AuIn2 on AlGaN2(10-10) by ML-r2SCAN with HSE06 band edges (remark: this method failed a lab check) => Φ_Bn 2.0 eV
LiYMgBN3 (P3m1), (10-10) surface by ML-r²SCAN => ionization potential (IP) 3.6 eV
TaN(10-10) (P-62m)/orthorhombic Ag2SO4(011) Schottky contact by ML-r2SCAN+rVV10 with HSE06 band edges (remark: this method failed a lab check) => Φ_Bn 0.5 eV
CaP2Te4 (I41/a, no. 88), Ca vacancy hopping, ion charge: 2, path: the easiest by ML-HSE06 on a learned potential's paths => migration barrier 1.0 eV